Estimated by a model fitted to DFT

bulk hexagonal BN, O on N's site next to interstitial Cl
functional: ML-estimated HSE06
remark: shallow levels aren't counted
+1/0 level, VBM-referenced: 1.47 eV

wurtzite GaN, Fe on the Ga sublattice immediately neighbouring interstitial O
functional: ML-predicted HSE06
remark: shallow levels aren't counted
ε(+1/0) − E_V: 0.62 eV

α-quartz SiO2, Fe on Si's site next to interstitial H
functional: estimated HSE06
pair binding energy (Fe_Si(-1) + H_i(+1) → Fe_Si–H_i(0)): 1.74 eV

β-Si3N4, He interstitial [+2]
functional: surrogate r2SCAN
energy barrier for diffusion (excluding formation): 0.28 eV

rhombohedral LaAlO3, nearest-neighbor pair of Li in place of one Al atom and Hf on the Al site
functional: ML-estimated HSE06
remark: shallow levels aren't counted
depth of the +2/+1 level below the CBM: 4.98 eV

monoclinic HfO2 (space group P21/c), substitutional Br on the O site in the first coordination shell of one Zr atom in place of a host Hf atom
functional: ML-HSE06
fixed-charge binding energy for Br_O(-1) + Zr_Hf(0) → Br_O–Zr_Hf(-1): 0.35 eV

diamond cubic Si, complex of oxygen at a silicon site and a S_Si substitution
functional: estimated HSE06
binding energy (positive if they attract) (Fermi level at the conduction band's bottom): 2.77 eV

diamond, 1NN complex of the Sn-on-C substitution with Si occupying one C site
functional: ML-HSE06
defect-pair binding energy for Si_C(0) + Sn_C(0) + h⁺ → Si_C–Sn_C(+1): -2 eV